Surrogate-model predictions

{"formula": "P63/mmc Co(10-10) on Pnma PtSi(100)", "xc": "ML-estimated r2SCAN+rVV10", "work of separation [J/m²]": 3.51}
{"formula": "I-4 Ti3Ge(110) on Pm-3m TbHg(110)", "xc": "ML-estimated r2SCAN+rVV10", "work of separation [J/m²]": 2.56}
{"formula": "Pd2Ge (11-21) grown on PbO (100)", "xc": "ML-estimated r2SCAN+rVV10", "remark": "this method failed a lab check: work of separation", "work of separation [J/m²]": 0.67}
{"formula": "Cs2S (001) grown on ScF3 (100)", "xc": "ML-estimated r2SCAN+rVV10", "work of separation [J/m²]": 0.36}
{"formula": "CoPt (001) grown on InS (100)", "xc": "ML-estimated r2SCAN+rVV10", "remark": "this method failed a lab check: work of separation", "work of separation [J/m²]": 2.74}
{"formula": "LaPd3 (100) grown on Ni3P (110)", "xc": "ML-estimated r2SCAN+rVV10", "work of separation [J/m²]": 3.1}
{"formula": "WN (10-10) grown on As2O5 (100)", "xc": "ML-estimated r2SCAN+rVV10", "remark": "this method failed a lab check: work of separation", "work of separation [J/m²]": 2.07}
{"formula": "I41/amd Mo2N(001) on I4/mmm NbGa3(001)", "xc": "ML-estimated r2SCAN+rVV10", "work of separation [J/m²]": 3.16}
{"formula": "CrO2 (100) grown on Ta2N (11-2-1)", "xc": "ML-estimated r2SCAN+rVV10", "work of separation [J/m²]": 3.24}
{"formula": "LaH2 (111) grown on MoGe2 (001)", "xc": "ML-estimated r2SCAN+rVV10", "work of separation [J/m²]": 2.3}
{"formula": "Ba3GeO (010) grown on Cs2ZrCl6 (100)", "xc": "ML-estimated r2SCAN+rVV10", "work of separation [J/m²]": 0.66}
{"formula": "MoB2 (10-11) grown on GeS (100)", "xc": "ML-estimated r2SCAN+rVV10", "remark": "this method failed a lab check: work of separation", "work of separation [J/m²]": 2.08}